Values estimated by a neural network.

With ML-DFT-r2SCAN, we obtain for Be<sub>3</sub>ZnCr<sub>3</sub>AuO<sub>6</sub> (P-31c) (remark: without LO-TO splitting) a highest-frequency Γ mode without LO–TO splitting of 857 cm⁻¹.